Predictions of a model fitted to DFT for possibly hypothetical materials (not simulated directly):

Calculations on magnesium molybdenum selenide (MgMo3Se3) (space group P63/m, hexagonal) with ML-r2SCAN+rVV10 yield an E_coh (SOC) of 4.62 eV/atom.